Estimates from a network trained on simulations for materials that may not exist (not simulated directly)

At the ML-r2SCAN level, Ru2GaAlSi (ruthenium gallium aluminum silicide) in I41/amd shows a ΔEf of -0.61 eV per atom.

At the ML-r2SCAN+rVV10 level, Al4CaCr3F12 (aluminum calcium chromium fluoride) in R-3 shows a ΔEf of -3.00 eV per atom.

At the ML-r2SCAN+U level, KCe(SO4)2·H2O in P21/c shows a ΔEf of -2.12 eV per atom.

At the ML-r2SCAN+rVV10 level, La6PtCl11 (lanthanum platinum chloride) in C2/m shows a ΔEf of -2.49 eV per atom.

At the ML-r2SCAN level, CaNi2P2 in I4/mmm shows a ΔEf of -0.92 eV per atom.

At the ML-r2SCAN level, intermetallic Fe2Nb3Rh3 in Pmmm shows a ΔEf of -0.24 eV per atom.

According to ML-r2SCAN, intermetallic Hf6GaNi24Sn in R3m has a ΔEf of -0.43 eV per atom.

At the ML-r2SCAN+rVV10 level, AuB3F18Na2 in Pc shows a ΔEf of -2.37 eV per atom.